crystal, symmetry, functional, estimated fundamental gap including spin–orbit effects [eV]
Li2Mg12ScAlO16, Pmmm, ML-r2SCAN+rVV10, 5.33